Estimates, from a fitted model

Columns: ML-estimated thermal conductivity [W/mK]; ML-estimated bulk modulus [GPa]; ML-estimated characteristic Debye temperature [K]; ML-estimated indentation hardness [GPa]; ML-estimated highest phonon frequency [cm⁻¹]
Be1.5Zn0.5SnO4, 7.9 193 600 12 902
Li0.96H0.04Tm2Cl5, 2.52 31.7 220 1.9 395
CaPbBiS3F, 0.92 47.4 220 1.3 332
K3SbO4, 2.31 42.3 300 1.6 652
YbZn2Bi2, 1.92 46.0 160 1.7 165
BiSCl0.37I0.63, 0.70 26.1 150 0.79 305
Br2O, 1.73 11.0 140 0.9 641
SrS3, 1.80 41.6 290 2.3 472
SrH2O2, 8.1 31.8 340 2.5 3942
La0.75Tb0.25CuSeO, 1.85 83 270 3.5 461
Ti2CoS5, 2.13 65 380 3.5 391
Li9NdP2O10, 2.10 80 590 4.8 1019
ErNiGa, 13.8 99 280 5.1 232
NaSi0.34Ge0.66, 1.18 24.3 260 2.1 411
RbAg5Te3 (P42/mnm), 0.190 35.2 140 0.62 168
Tl3AgSe2, 0.346 28.8 120 0.51 147
Ba5Al3O9F, 1.57 89 350 5.8 808
Nb4InTe8 (F-43m), 1.23 65 190 3.1 273
CaTa2Sb2O11, 3.30 147 440 8 907
Si0.73Pb0.27 (Fd-3m), 11.5 73 300 4.9 469
PtAs2O6, 12.5 171 480 9 749
Zr3Sb4Cu3, 4.30 97 310 5.1 243
CuCo0.17Sn1.83S4, 1.31 63 270 2.6 356
Ag2CaSe4Sn, 0.462 38.8 160 1.2 252
Cs4Pr2GeBr6Cl6, 0.321 16.6 150 0.8 266
Lu2Hf2O7, 1.78 175 440 14 809
Pb0.81Sn0.19S (Pnma), 0.59 39.8 190 0.68 241
TiCu2O3, 1.95 108 370 5.4 744
Sr2Tb2SiO7, 1.84 130 440 8 872
ZnAl1.977Cr0.023O4, 10.6 209 750 14 765
NaBiTeO, 0.95 39.2 170 1.2 458
TmP, 9.8 99 350 6.8 238